Calculated results with some random noise added

Ca on the Ga sublattice adjacent to an empty Ga lattice site in β-Ga2O3 was studied in approximate HSE06 (remark: Ca_Ga–v_Ga(+3) can rearrange into a lower defect; the host may rearrange around Ca_Ga–v_Ga(+3); Ca_Ga–v_Ga can rearrange into a lower defect; v_Ga(+2) can rearrange into a lower defect; the host may rearrange around v_Ga(+2); v_Ga can rearrange into a lower defect), where its fixed-charge binding energy for Ca_Ga(+1) + v_Ga(+2) → Ca_Ga–v_Ga(+3) equals 0.98 eV.

Interstitial H next to interstitial N in monoclinic HfO2 was studied in approximate HSE06 (remark: H_i–N_i(-2) can rearrange into a lower defect; the host may rearrange around H_i–N_i(-2); H_i–N_i can rearrange into a lower defect; N_i(-3) can rearrange into a lower defect; the host may rearrange around N_i(-3); N_i can rearrange into a lower defect), where its binding energy associated with H_i(+1) + N_i(-3) → H_i–N_i(-2) equals 1.52 eV.

The Zr_Si-V_Si pair in alpha-quartz SiO2 (P3221) was studied in approximate HSE06 (remark: Zr_Si–v_Si can rearrange into a lower defect), where its reaction energy gain for Zr_Si(0) + v_Si(0) → Zr_Si–v_Si(0) equals 2.81 eV.

Substitutional vanadium on the Si site adjacent to substitutional Ge on the Si site in 4H-SiC was studied in approximate HSE06, where its pair binding energy for Ge_Si (q = 0) + vanadium_Si (q = +1) -> (Ge_Si-vanadium_Si) (q = +1) (positive if bound) equals -0.2 eV.